A fitted model's guesses for materials that may not exist.

PbSrBa2S4 (Pna2_1)
functional: ML-r²SCAN and r²SCAN+rVV10
static dielectric constant: 22.8

two-layer CdF(OH)
functional: ML-r²SCAN+rVV10
remark: this method failed a lab check
reversible work of separation per unit interface area: 0.547 J/m²